Surrogate-model predictions

the cubic CaO(100)/trigonal GeO2(10-11) interface was studied in surrogate r2SCAN+rVV10, where its work of separation (WoS) equals 1.79 J m-2.
Within surrogate r2SCAN+rVV10, the orthorhombic IrSi(011)/InSe(0001) (P63/mmc) interface (remark: this method failed a lab check: work of separation) is found to have a work of separation (WoS) of 0.52 J m-2.
Within surrogate r2SCAN+rVV10, Ir(111) on ZrC(110) (rock salt structure) (remark: this method has passed no lab check, and failed one on pairs that react) is found to have an interfacial cleavage energy of 4.89 J m-2.
the cubic ThO2(110)/orthorhombic Sr3As4(010) interface was studied in surrogate r2SCAN+rVV10, where its work of separation (WoS) equals 0.91 J m-2.